Estimates from a network trained on simulations (not simulated directly).

Q: What does ML-HSE06 hybrid DFT give for Cs2BaP2O6 (P3m1, No. 156) (remark: without LO-TO splitting)?
A: The ω_max(Γ) is 1124 cm^-1.

Q: What does ML-r2SCAN meta-GGA give for Na3InO3 (P-1, No. 2) (remark: without LO-TO splitting)?
A: The ω_max(Γ) is 593 cm^-1.

Q: What does ML-r2SCAN+U give for Ca2NiMnSi4O12 (C2) (remark: without LO-TO splitting)?
A: The ω_max(Γ) is 1050 cm^-1.

Task: estimate the ML-r2SCAN meta-GGA result for YLuSiGe (I-42m) (remark: without LO-TO splitting).
Answer: ω_max(Γ) 311 cm^-1

Task: estimate the ML-r2SCAN+U result for V2Co3AsO12 (Imm2, No. 44) (remark: without LO-TO splitting).
Answer: ω_max(Γ) 937 cm^-1

Task: estimate the ML-r2SCAN meta-GGA result for MgGa2HfO6 (R3, No. 146) (remark: without LO-TO splitting).
Answer: ω_max(Γ) 709 cm^-1

Q: What does ML-r2SCAN+rVV10 give for CsIF (I4/mmm) (remark: without LO-TO splitting)?
A: The ω_max(Γ) is 256 cm^-1.

Q: What does ML-r2SCAN meta-GGA give for YTiBO5 (C2/c) (remark: without LO-TO splitting)?
A: The ω_max(Γ) is 1023 cm^-1.

Q: What does ML-r2SCAN+U give for elpasolite Rb2NaGaF6 (remark: without LO-TO splitting)?
A: The ω_max(Γ) is 516 cm^-1.

Task: estimate the ML-r2SCAN meta-GGA result for palladium tetrafluoride (PdF4) (Fdd2, No. 43) (remark: without LO-TO splitting).
Answer: ω_max(Γ) 663 cm^-1

Task: estimate the ML-r2SCAN meta-GGA result for Sr2BiIn3O8 (R3m, No. 160) (remark: without LO-TO splitting).
Answer: ω_max(Γ) 588 cm^-1

Task: estimate the ML-r2SCAN meta-GGA result for Ra2La2Cu2Ti2O11 (P4/mmm) (remark: without LO-TO splitting).
Answer: ω_max(Γ) 734 cm^-1

Task: estimate the ML-r2SCAN+U result for Sr2CaWO6 (C2/m, No. 12) (remark: without LO-TO splitting).
Answer: ω_max(Γ) 829 cm^-1

Q: What does ML-r2SCAN meta-GGA give for La2RhGa2 (C2/m, No. 12) (remark: without LO-TO splitting)?
A: The ω_max(Γ) is 195 cm^-1.

Q: What does ML-r2SCAN+U give for Lu2MnSbO7 (Imma, No. 74) (remark: without LO-TO splitting)?
A: The ω_max(Γ) is 763 cm^-1.

Task: estimate the ML-r2SCAN+rVV10 result for Tl6SbAs2O3F15 (P-1) (remark: without LO-TO splitting).
Answer: ω_max(Γ) 858 cm^-1

Q: What does ML-r2SCAN+U give for CoGeV2O7 (C2) (remark: without LO-TO splitting)?
A: The ω_max(Γ) is 877 cm^-1.

Task: estimate the ML-r2SCAN+rVV10 result for BaPdS2 (I4_1/amd, No. 141) (remark: without LO-TO splitting).
Answer: ω_max(Γ) 351 cm^-1

Q: What does ML-r2SCAN meta-GGA give for SrZnCdB2O6 (P21) (remark: without LO-TO splitting)?
A: The ω_max(Γ) is 1316 cm^-1.

Q: What does ML-r2SCAN meta-GGA give for K2GeF6 (P-3m1) (remark: without LO-TO splitting)?
A: The ω_max(Γ) is 613 cm^-1.

Task: estimate the ML-r2SCAN+U result for Ba2MnGeO6 (Fm-3m, No. 225) (remark: without LO-TO splitting).
Answer: ω_max(Γ) 678 cm^-1

Q: What does ML-r2SCAN meta-GGA give for LiBa4Sb3O12 (Im-3m, No. 229) (remark: without LO-TO splitting)?
A: The ω_max(Γ) is 735 cm^-1.

Task: estimate the ML-r2SCAN meta-GGA result for lead zirconate (PbZrO3) (P4mm, No. 99) (remark: without LO-TO splitting).
Answer: ω_max(Γ) 679 cm^-1

Q: What does ML-r2SCAN meta-GGA give for LiHF2 (Pnnm) (remark: without LO-TO splitting)?
A: The ω_max(Γ) is 1805 cm^-1.

Task: estimate the ML-r2SCAN+rVV10 result for O2H5CuS (P2_1/c, No. 14) (remark: without LO-TO splitting).
Answer: ω_max(Γ) 3775 cm^-1

Q: What does ML-r2SCAN meta-GGA give for Mn5Ge7S2 (Pnma, No. 62) (remark: without LO-TO splitting)?
A: The ω_max(Γ) is 342 cm^-1.

Q: What does ML-HSE06 hybrid DFT give for CdSi3O7 (Cc, No. 9) (remark: without LO-TO splitting)?
A: The ω_max(Γ) is 1207 cm^-1.

Q: What does ML-PBEsol+U give for WTaO4 (I4_1md, No. 109) (remark: without LO-TO splitting)?
A: The ω_max(Γ) is 821 cm^-1.

Task: estimate the ML-r2SCAN meta-GGA result for Cs2HfO3 (P2_12_12_1, No. 19) (remark: without LO-TO splitting).
Answer: ω_max(Γ) 770 cm^-1

Task: estimate the ML-r2SCAN meta-GGA result for Sc3CoO6 (R-3, No. 148) (remark: without LO-TO splitting).
Answer: ω_max(Γ) 684 cm^-1

Q: What does ML-r2SCAN meta-GGA give for AgZnAsS3 (Cc, No. 9) (remark: without LO-TO splitting)?
A: The ω_max(Γ) is 373 cm^-1.

Task: estimate the ML-r2SCAN meta-GGA result for La3VNTe3 (P4/nmm, No. 129) (remark: without LO-TO splitting).
Answer: ω_max(Γ) 487 cm^-1